Estimated by a model fitted to DFT

With ML-predicted HSE06, we obtain for Ge on the Zr site next to a Hf vacancy in Hf0.5Zr0.5O2 in hafnia's polar orthorhombic form, with Hf and Zr in alternate (001) planes (remark: shallow levels aren't counted) a 0/-1 level, VBM-referenced of 1.58 eV.
Calculations on N on C's site next to Si on C's site in diamond with estimated HSE06 yield a defect-pair binding energy for N_C(+1) + Si_C(0) → N_C–Si_C(+1) of 1.14 eV.
With estimated HSE06, we obtain for the Cu_i-Fe_i complex in theta-Al2O3 (space group C2/m) (remark: shallow levels aren't counted) a ε(+2/+1) above the valence band maximum of 3.71 eV.
With ML-estimated HSE06, we obtain for a nearest-neighbor pair of a K_i interstitial and carbon replacing an oxygen atom in bixbyite Y2O3 a binding energy (positive if they attract) (C_O(+2) + K_i(+1) → C_O–K_i(+3)) of -0.16 eV.
Calculations on one F atom in place of a host O atom immediately neighbouring La substituting for Zn in wurtzite ZnO with ML-HSE06 yield a fixed-charge binding energy (q = 0) of -0.38 eV.
With ML-estimated HSE06, we obtain for a C atom occupying a Mo site next to an extra, interstitial K atom in 2H-MoS2 (space group P63/mmc) a binding energy when E_F lies at mid-gap of 1.09 eV.
Calculations on a single As atom replacing Ga immediately neighbouring the Nb_Ga substitutional defect in zinc-blende GaAs with surrogate HSE06 yield a neutral complex dissociation energy of 0.33 eV.
With estimated HSE06, we obtain for the P_O substitutional defect and the F_i defect on neighbouring sites in polar orthorhombic HfO2 (remark: shallow levels aren't counted) a transition level for +4/+2 relative to the VBM of 2.23 eV.
Calculations on the Si_In substitutional defect in the first coordination shell of the As-on-O substitution in bixbyite In2O3 (space group Ia-3) with ML-estimated HSE06 yield a binding energy of the pair in charge state +4 of 0.83 eV.
Calculations on Cr on interstitial sites, q = +2 in BAs (zinc-blende) with estimated r2SCAN yield a diffusion barrier of 2.18 eV.
Calculations on Mn at an interstitial site as a nearest neighbour of the Ga_N substitutional defect in wurtzite AlN with ML-HSE06 (remark: shallow levels aren't counted) yield a depth of the +3/+2 level below the CBM of 4.32 eV.
With ML-estimated r2SCAN, we obtain for the +1 state of N on interstitial sites in 4H-SiC a long-range migration barrier of 2.36 eV.
With ML-HSE06, we obtain for one Al atom in place of a host Ga atom as a nearest neighbour of Cd at a site normally held by Zn in InGaZnO4 (space group P2/m) (an ordered alloy) a binding energy of the +1 complex of 0.05 eV.
With estimated HSE06, we obtain for the F_As-V_As complex in CuAu-I ordered InGaAs2 (an ordered alloy) (remark: shallow levels aren't counted) a ε(+3/+2) − E_V of 0.17 eV.
Calculations on Bi on Si's site next to interstitial Cl in silicon with surrogate HSE06 yield a reaction energy gain for Bi_Si(+1) + Cl_i(+1) → Bi_Si–Cl_i(+2) of -0.37 eV.
Calculations on Hf at a site normally held by Si adjacent to substitutional S on the O site in sinoite (Si2N2O) with ML-estimated HSE06 yield a pair binding energy at total charge -1 of 0.64 eV.
Calculations on La occupying one Ga site adjacent to interstitial O in β-Ga2O3 with ML-estimated HSE06 yield an energy gain upon La_Ga(0) + O_i(0) → La_Ga–O_i(0) of 0.44 eV.
Calculations on the F_S–V_S complex carrying total charge +1 in ZnS (space group F-43m) (zinc-blende) with estimated r2SCAN yield an activation energy for migration of 2.54 eV.
With ML-r2SCAN, we obtain for Ru migration by the vacancy mechanism in NiSi (space group Pnma) (orthorhombic, on Si's site, paired with a vacancy of Si) a migration barrier of 1.88 eV.
With ML-predicted HSE06, we obtain for Cd on Sn's site next to interstitial Cl in rutile SnO2 an association energy for Cd_Sn(-1) + Cl_i(+1) → Cd_Sn–Cl_i(0) of 1.62 eV.
Calculations on one Sb atom in place of a host Ga atom in the first coordination shell of one O atom in place of a host N atom in alpha-GaN with estimated HSE06 (remark: shallow levels aren't counted) yield a +2/+1 transition level relative to the CBM (downward) of 0.9 eV.
Calculations on interstitial N atoms, q = -3 in CdTe (zinc-blende) with ML-estimated HSE06 yield a diffusion barrier of 1.34 eV.
Calculations on the P_O-Si_Zr complex in monoclinic ZrO2 with ML-predicted HSE06 yield a complex binding energy for total charge +5 of 2.82 eV.
Calculations on Ga-site Ni with an adjacent Ga vacancy in the -2 charge state in zinc-blende GaP with ML-estimated r2SCAN yield a migration barrier of 2.1 eV.